## beta-sodium gallate, temperature: 300
ML-DFT (r2SCAN) results
mean lattice thermal conductivity with one isotope of each element at 300 K by the Boltzmann equation in r2SCAN: 9.8 W/(m K)

## orthorhombic Li₂Se₄SnSr (P2₁2₁2₁)
ML-DFT (r2SCAN) results
mean lattice thermal conductivity with one isotope of each element at 300 K by the Boltzmann equation in r2SCAN: 0.83 W/(m K)

## InSiSe3 (P-31m), at 300 K
ML-r2SCAN+rVV10 results
isotopically pure lattice thermal conductivity: 3.6 W/(m K)

## orthorhombic germanium monoxide (GeO) (P2₁2₁2₁), at 300 K
ML-DFT (r2SCAN) results
isotopically pure lattice thermal conductivity: 2.63 W/(m K)

## monoclinic B₆N₄O₄Pb (C2/c), temperature: 300
ML-DFT (r2SCAN) results
mean lattice thermal conductivity with one isotope of each element at 300 K by the Boltzmann equation in r2SCAN: 10.2 W/(m K)

## trigonal O₆RaSnTe (P312), at 300 K
ML-DFT (r2SCAN) results
isotopically pure lattice thermal conductivity: 6.2 W/(m K)

## LaOCl (P4/nmm)
ML-DFT (r2SCAN) results
mean lattice thermal conductivity with one isotope of each element at 300 K by the Boltzmann equation in r2SCAN: 5.5 W/(m K)

## monoclinic GaNbO₆Sr₂ (C2/m)
ML-DFT (r2SCAN) results
mean lattice thermal conductivity with one isotope of each element at 300 K by the Boltzmann equation in r2SCAN: 4.0 W/(m K)

## GaCrS3 (P3c1), temperature: 300
ML-r2SCAN+rVV10 results
mean lattice thermal conductivity with one isotope of each element at 300 K by the Boltzmann equation in r2SCAN: 27.9 W/(m K)

## triclinic F₂GeSr₃ (P1̄)
ML-DFT (r2SCAN) results
mean lattice thermal conductivity with one isotope of each element at 300 K by the Boltzmann equation in r2SCAN: 1.36 W/(m K)

## monoclinic C₂H₈CaO₆P₂ (C2/c), at 300 K
ML-DFT (r2SCAN) results
isotopically pure lattice thermal conductivity: 1.85 W/(m K)

## tetragonal O₇Pb₃Ti₂ (I4/mmm), at 300 K
ML-DFT (r2SCAN) results
isotopically pure lattice thermal conductivity: 2.37 W/(m K)

## rhombohedral lithium hexafluoroaluminate (Li₃AlF₆) (R3), at 300 K
ML-DFT (r2SCAN) results
isotopically pure lattice thermal conductivity: 4.4 W/(m K)

## Nb2O5 (C2/c)
ML-DFT (r2SCAN) results
mean lattice thermal conductivity with one isotope of each element at 300 K by the Boltzmann equation in r2SCAN: 7.0 W/(m K)

## orthorhombic As₂Ca (Pna2₁), at 300 K
ML-r2SCAN+rVV10 results
isotopically pure lattice thermal conductivity: 1.59 W/(m K)

## orthorhombic CrSe₆Y₃ (Pnnm), at 300 K
ML-DFT (r2SCAN) results
isotopically pure lattice thermal conductivity: 1.82 W/(m K)

## monoclinic Cr₃O₆Ru (C2), at 300 K
ML-DFT (r2SCAN) results
isotopically pure lattice thermal conductivity: 25.2 W/(m K)

## tetragonal SrTe₂ (I4/mcm)
ML-DFT (r2SCAN) results
mean lattice thermal conductivity with one isotope of each element at 300 K by the Boltzmann equation in r2SCAN: 1.87 W/(m K)

## orthorhombic LaRh₂Sb₂Ta (Pmn2₁), temperature: 300
ML-DFT (r2SCAN) results
mean lattice thermal conductivity with one isotope of each element at 300 K by the Boltzmann equation in r2SCAN: 4.8 W/(m K)

## monoclinic Be₂RaTe₃ (Cc), at 300 K
ML-r2SCAN+rVV10 results
isotopically pure lattice thermal conductivity: 1.60 W/(m K)

## tetragonal O₁₅Pb₄Sr₆ (P4₂/m), at 300 K
ML-DFT (r2SCAN) results
isotopically pure lattice thermal conductivity: 1.85 W/(m K)

## Ba4Ge4O11 (Pmc21), at 300 K
ML-DFT (r2SCAN) results
isotopically pure lattice thermal conductivity: 1.29 W/(m K)

## orthorhombic GeOsSe (Pmn2₁), at 300 K
ML-r2SCAN+rVV10 results
isotopically pure lattice thermal conductivity: 22.1 W/(m K)

## tetragonal Cd₂HgTe₄Zn (I4̄)
ML-r2SCAN+rVV10 results
mean lattice thermal conductivity with one isotope of each element at 300 K by the Boltzmann equation in r2SCAN: 1.51 W/(m K)

## orthorhombic NiRuS₈Zr₂ (Cmcm), at 300 K
ML-r2SCAN+U results
isotopically pure lattice thermal conductivity: 8.9 W/(m K)

## monoclinic Ca₃S₆Sc₂ (Pc), at 300 K
ML-r2SCAN+rVV10 results
isotopically pure lattice thermal conductivity: 2.21 W/(m K)

## rhombohedral HfMgN₂ (R3̄m), temperature: 300
ML-r2SCAN+rVV10 results
mean lattice thermal conductivity with one isotope of each element at 300 K by the Boltzmann equation in r2SCAN: 20.0 W/(m K)

## LaSiAsO6 (P4/n), at 300 K
ML-DFT (r2SCAN) results
isotopically pure lattice thermal conductivity: 10.9 W/(m K)

## tetragonal Bi₂O₄Pd (P4/ncc), at 300 K
ML-DFT (r2SCAN) results
isotopically pure lattice thermal conductivity: 5.3 W/(m K)

## monoclinic HfIn₂O₆ (C2/m), at 300 K
ML-r2SCAN+U results
isotopically pure lattice thermal conductivity: 8.8 W/(m K)

## orthorhombic O₃SmTi (Pnma), at 300 K
ML-r2SCAN+U results
isotopically pure lattice thermal conductivity: 6.1 W/(m K)

## TiOCl (Pmmn), at 300 K
ML-r2SCAN+U+rVV10 results
isotopically pure lattice thermal conductivity: 10.8 W/(m K)